These calculated values have been blurred a little, so none is exact.

The predicted p-type Schottky barrier for a film of crystalline W3HfC4 on a-Al2O3, with 2 O/nm² at the interface (remark: a learned potential made the glass; doubtful), using approximate r2SCAN with HSE06 band edges, is about 2.9 eV.
For Be on Si's site next to P on Si's site in 4H-SiC (P63mc), the approximate HSE06 hybrid DFT binding energy E_b (neutral pair from neutral constituents, positive means attraction) is 3.29 eV.
The barrier height for electrons going from Si0.90625Sn0.09375 to Si0.8125Ge0.1875 obtained with approximate HSE06 + SOC for the junction between Si0.90625Sn0.09375 and Si0.8125Ge0.1875, coherently strained to (001)-oriented Si0.5Ge0.5 is about -0.1 eV.
This section concerns the Al-S pair (Al_Hf–S_O) in monoclinic HfO2 (#14) (remark: a level of Al_Hf–S_O may be missing), whose charge-state transition level (+3/-1) referenced to the VBM in approximate HSE06 hybrid DFT is about 2.59 eV.
We consider Al on Ge's site next to Ga on Ge's site in diamond-cubic Ge (Fd-3m), for which the approximate r2SCAN meta-GGA relative energy of the most stable configuration found at 5.68 Å separation (q = -2, closest pair set to zero) is -0.55 eV.
According to approximate r2SCAN (Ansatz, unrelaxed), the energy change on segregation from the bulk for Se substituting for Si on the film side of the interface between Si and amorphous Ti0.50Si0.50 (sample 18, site 1, 4-fold coordinated by Si) equals -0.9 eV.
For interstitial Zr diffusion in bixbyite Y2O3 (#206, +4 charge state) (remark: r2SCAN's barrier changed by -0.51 eV from the smaller supercell to the larger, so it may not be converged in the cell's size; In r2SCAN a form with the displaced host atom further from the guest, or the host further rearranged, lies up to 0.5 eV below the lowest compact form), the 3D migration energy barrier E_m at the approximate HSE06 hybrid DFT level of theory is about 1.11 eV.
Approximate r2SCAN meta-GGA predicts the upper-bound estimate of the (1 0 0) in-plane migration energy barrier for interstitial Ta diffusion in orthorhombic Si2N2O (#36, +2 charge state, unpaired electrons: 3) to be about 3.84 eV.
